Estimated by a model fitted to DFT

When the YTaO$_{4}$(010) (M′-fergusonite type)–Ni(001) interface is calculated with surrogate r2SCAN+rVV10 (remark: this method failed a lab check: a work of adhesion's change between two substrates), the interfacial work of separation is 1.14 J/m2.
When Cmcm YSi(010) on P-3m1 Ti2O(0001) is calculated with surrogate r2SCAN+rVV10, the interfacial work of separation is 2.44 J/m2.
We ran surrogate r2SCAN+rVV10 on Pm-3m Ba3SnO(110) on P63/mmc Lu(0001) and found that its interfacial work of separation is 1.06 J/m2.
When a H-phase Ti$_{2}$AlN(0001)/orthorhombic CaAg(001) stack is calculated with surrogate r2SCAN+rVV10, the interfacial work of separation is 2.45 J/m2.
When a bct In(001)/tetragonal ZnSnAs$_{2}$(110) stack is calculated with surrogate r2SCAN+rVV10 (remark: this method failed a lab check: work of separation), the interfacial work of separation is 0.83 J/m2.
We ran surrogate r2SCAN+rVV10 on a monoclinic HfS$_{3}$(001)/orthorhombic CaZrO$_{3}$(001) stack and found that its interfacial work of separation is 0.39 J/m2.
We ran surrogate r2SCAN+rVV10 on a hexagonal Mg(10$\bar{1}$0)/tetragonal CuInS$_{2}$(101) stack (remark: this method failed a lab check: work of separation) and found that its interfacial work of separation is 1.37 J/m2.
When Imma BaAg2(011) on R-3m CuInO2(01-12) is calculated with surrogate r2SCAN+rVV10 (remark: this method failed a lab check: work of separation), the interfacial work of separation is 1.17 J/m2.
We ran surrogate r2SCAN+rVV10 on P6/mmm AlB2(0001) on R-3m RbSmO2(0001) (remark: this method failed a lab check: work of separation) and found that its interfacial work of separation is 0.54 J/m2.
When an orthorhombic MgTe$_{2}$O$_{5}$(010)/InSe(0001) (P6$_{3}$/mmc) stack is calculated with surrogate r2SCAN+rVV10, the interfacial work of separation is 0.24 J/m2.
When a cubic BaO(100)/orthorhombic CaH$_{2}$(011) stack is calculated with surrogate r2SCAN+rVV10, the interfacial work of separation is 0.72 J/m2.
We ran surrogate r2SCAN+rVV10 on the Bi$_{2}$O$_{3}$(010) (bismite type)–Zn(0001) interface (remark: this method failed a lab check: a work of adhesion's change between two substrates) and found that its interfacial work of separation is 0.53 J/m2.
We ran surrogate r2SCAN+rVV10 on Fm-3m SnTe(110) on Pnma YAlO3(001) and found that its interfacial work of separation is 0.56 J/m2.
We ran surrogate r2SCAN+rVV10 on a tetragonal Nb$_{5}$Se$_{4}$(110)/tetragonal PdHg(101) stack and found that its interfacial work of separation is 1.21 J/m2.
When a tetragonal Zr$_{2}$Ni(101)/hexagonal WSe$_{2}$(0001) stack is calculated with surrogate r2SCAN+rVV10 (remark: this method failed a lab check: work of separation), the interfacial work of separation is 1.14 J/m2.
We ran surrogate r2SCAN+rVV10 on the TiC(110) (rock salt type)–Ca(111) interface (remark: this method has passed no lab check, and failed one on pairs that react) and found that its interfacial work of separation is 2.96 J/m2.